# Output of a DFT surrogate for known or invented materials (not simulated directly)

amorphous Fe67Ti17B16
functional: ML-DFT (r2SCAN)
remark: a learned potential made the glass; the modulus is about 15% above a fully relaxed glass's
Young's modulus: 151 GPa

ZnSn3Al6 in Cmmm
functional: ML-hybrid DFT (HSE06)
remark: without LO-TO splitting
highest zone-center phonon: 317 cm⁻¹

AlN in P6₃mc, (0001)-oriented surface
functional: ML-r²SCAN+rVV10
surface energy: 3.18 J/m²

ZnSr₃Si₄TeSe₃O₂₄ in P1̄, (0 0 1)-oriented surface
functional: ML-BEEF-vdW, on RPBE's structures
adsorption energy of CO by BEEF-vdW: -0.42 eV

CdCl₂·H₂O in Pnma
functional: ML-r²SCAN+rVV10
hole mass: 2.46 m_e

Si₄Ag₆GeRh₆O₂₂ in P1̄
functional: ML-hybrid DFT (HSE06)
electronic permittivity: 4.77

Zr₅Si₃/c-BN(110) interface
functional: ML-r²SCAN with HSE06 band edges
remark: this method failed a lab check
electron barrier: 2.92 eV

a-Y₂O₃-SiO₂-Al₂O₃ (35.3 mol% Y₂O₃ and 11.8 mol% Al₂O₃, balance SiO₂)
functional: ML-r²SCAN+rVV10
remark: a learned potential made the glass
density: 3.98 g/cm³

amorphous Si57Ge28B15 oxynitride with 37% N
functional: ML-r²SCAN+rVV10
remark: a learned potential made the glass
formation energy: -1.83 eV/atom

GeO₂(100) (rutile structure) covered by K(110)
functional: ML-r²SCAN+rVV10 with HSE06 band edges
electron barrier: -0.43 eV

AlGaP (Al fraction 0.75)/AlAs heterojunction (substrate: InP(001))
functional: ML-HSE06+SOC
remark: this method failed a lab check
electron barrier from the first layer into the second: 0.30 eV

PbZnMnS3 in Cmcm
functional: ML-r²SCAN+rVV10
hole mass: 1.14 m_e

cubic NaCl(110)/tetragonal BiOI(001) interface
functional: ML-r²SCAN+rVV10 with HSE06 band edges
valence offset (film less substrate): -0.66 eV

monolayer GeS on Nb2CS2
functional: ML-r²SCAN+rVV10
unrelaxed work of separation: 0.35 J/m²

IrSn/O-terminated diamond(001) interface
functional: ML-DFT (r2SCAN)
interface energy: -1.17 J/m²

AlGaAs (Al fraction 0.0625)/GaP heterojunction (substrate: GaAs₀.₈₁₂₅P₀.₁₈₇₅(001))
functional: ML-HSE06+SOC
remark: this method failed a lab check
hole barrier from the first layer into the second: 0.33 eV

Cr₂NbSc₂Na₃S₁₀ in R3̄m
functional: ML-DFT (r2SCAN)
electronic permittivity: 7.61

AgMgVO4 in Pnma, Sc on Ag's site
functional: ML-r²SCAN with HSE06 band edges
remark: further charges may be stable
transition level above valence band (+1/0): 2.92 eV

CdGaAsS in R3m, at 300 K
functional: ML-DFT (r2SCAN)
isotopically pure lattice thermal conductivity: 15.1 W/(m K)

Ag₃Sn/Si(001) interface
functional: ML-r²SCAN with HSE06 band edges
remark: this method failed a lab check
electron barrier: 0.59 eV

InAs3S6 in P21/m, (10-1) surface, from the bulk band edges
functional: ML-hybrid DFT (HSE06)
ionization energy: 5.76 eV

a-Se₄₇As₂₇S₁₆Si₁₀
functional: an ML model of a learned potential
density: 3.54 g/cm³

a-Ta₂O₅-TiO₂-SiO₂ (30.6 mol% TiO₂ and 30.6 mol% SiO₂, balance Ta₂O₅)
functional: ML-r²SCAN+rVV10
remark: a learned potential made the glass
density: 5.72 g/cm³

monolayer BiOCl on TaS2
functional: ML-r²SCAN+rVV10 with HSE06 band edges
remark: this method failed a lab check
electron barrier: 1.42 eV